Estimated by a model fitted to DFT

Pm-3m TaIr3(110) on Pmmn RuB2(001) was studied in estimated r²SCAN+rVV10, where its work of separation equals 4.5 J/m². cubic BaNbO₃ (100) on a monoclinic Sr₂Ru₃O₁₀ (101̄) substrate was studied in estimated r²SCAN+rVV10, where its work of separation equals 3.9 J/m². Within estimated r²SCAN+rVV10, cubic Ni₃Ge (111) on a MAX-phase V₂GaC (0001) substrate is found to have a work of separation of 5.2 J/m². Within estimated r²SCAN+rVV10, tetragonal CoGa₃ (100) on a tetragonal MnO₂ (100) substrate (remark: this method failed a lab check: work of separation) is found to have a work of separation of 2 J/m². tetragonal FePt (101) on an orthorhombic Y₃GaO₆ (110) substrate was studied in estimated r²SCAN+rVV10 (remark: this method failed a lab check: work of separation), where its work of separation equals 1 J/m². Within estimated r²SCAN+rVV10, tetragonal SnO₂ (100) on a cubic Ba₂MgWO₆ (110) substrate is found to have a work of separation of 1.4 J/m². I41/amd Mg2NF(001) on Immm Na2PtO2(010) was studied in estimated r²SCAN+rVV10, where its work of separation equals 0.8 J/m². Within estimated r²SCAN+rVV10, antiperovskite Ti₃AlN (110) on a cubic CoGa (110) substrate is found to have a work of separation of 4.2 J/m². Within estimated r²SCAN+rVV10, P63/mmc V2GaC(0001) on Pm-3m TmTl(111) is found to have a work of separation of 3 J/m². Pm-3m YB6(110) on Pm-3m YbPd(110) was studied in estimated r²SCAN+rVV10, where its work of separation equals 2.6 J/m². tetragonal Mn₂Au (001) on a tetragonal PbF₄ (001) substrate was studied in estimated r²SCAN+rVV10 (remark: this method failed a lab check: work of separation), where its work of separation equals 4.7 J/m². tetragonal SnO (001) on a cubic CsBr (100) substrate was studied in estimated r²SCAN+rVV10, where its work of separation equals 0.1 J/m². Within estimated r²SCAN+rVV10, orthorhombic Pb₂OClF (010) on a rhombohedral LiCoO₂ (101̄4) substrate is found to have a work of separation of 0.5 J/m². cubic LaZn (100) on a β-Mo₂N (001) substrate was studied in estimated r²SCAN+rVV10, where its work of separation equals 3 J/m². cubic TiN (100) on a hexagonal MnSb (101̄0) substrate was studied in estimated r²SCAN+rVV10, where its work of separation equals 0.8 J/m². Within estimated r²SCAN+rVV10, tetragonal NbAs (001) on a cubic CsHgF₃ (100) substrate (remark: this method failed a lab check: work of separation) is found to have a work of separation of 4.4 J/m². hexagonal Hf₂S (101̄0) on a rock-salt MgO (100) substrate was studied in estimated r²SCAN+rVV10 (remark: this method failed a lab check: work of separation), where its work of separation equals 0.4 J/m². Within estimated r²SCAN+rVV10, hexagonal AuSn (101̄1) on a cubic RbI (110) substrate (remark: this method failed a lab check: work of separation) is found to have a work of separation of 0.4 J/m². tetragonal MoO₂ (001) on a β-W (100) substrate was studied in estimated r²SCAN+rVV10, where its work of separation equals 4.5 J/m². P63/mmc NiAs(10-11) on Cmcm TiSi2(010) was studied in estimated r²SCAN+rVV10, where its work of separation equals 3.4 J/m². Within estimated r²SCAN+rVV10, hexagonal ScB₂ (101̄1) on a SiC (110) (F4̄3m) substrate (remark: this method failed a lab check: work of separation) is found to have a work of separation of 3.5 J/m². Within estimated r²SCAN+rVV10, tetragonal Pt₃Ge (112) on an α-MoB (001) substrate is found to have a work of separation of 3.6 J/m². Within estimated r²SCAN+rVV10, Pd(111) on ZnGa2O4(001) (spinel structure) (remark: this method failed a lab check: a work of adhesion's change between two substrates) is found to have a work of separation of 1.4 J/m². Within estimated r²SCAN+rVV10, Bi(0001) on TaB(101) (CrB structure) (remark: this method has passed no lab check, and failed one on pairs that react) is found to have a work of separation of 1.5 J/m².